A machine-learned model estimated all of the following values to approximate the stated functional; they are not calculations or measurements. Some random noise has been added.

For reference, the ML-predicted r2SCAN meta-GGA minimum segregation energy (interface minus semiconductor interior, at the most favourable site) for the Ca5Ge3/SiGe(001) heterointerface hosting Ta at an interstitial site (remark: an idealized interface) is about -0.9 eV.
Our ML-predicted r2SCAN meta-GGA estimate of the interfacial segregation energy (energy at the preferred interface site, taking the semiconductor interior as zero) for a single Zr interstitial at the interface between Ir2Si and Ge(001) (remark: an idealized interface) is -3.45 eV.
With the ML-predicted r2SCAN meta-GGA functional, the segregation energy (negative when the best interface site is more stable than a site inside the semiconductor) for interstitial Cr at the interface of Ge(001) with an overlayer of ZrSi (remark: an idealized interface) works out to -2.52 eV.
Q: What is the ML-predicted r2SCAN meta-GGA interface segregation energy for one Al atom in an interstitial position at the boundary between Ge(110) and a film of CuGa2 (remark: an idealized interface)? A: about -2.14 eV.
In this work, the segregation energy (negative when the best interface site is more stable than a site inside the semiconductor) for the Sc interstitial at the plane of contact between Ti2AlN and Si(110) (remark: an idealized interface) at the ML-predicted r2SCAN meta-GGA level is about -2.88 eV.
Evaluating the dopant segregation energy for interstitial Zr sitting between the TiAl2 film and the Si(110) surface (remark: an idealized interface) with ML-predicted r2SCAN meta-GGA gives -2.3 eV.
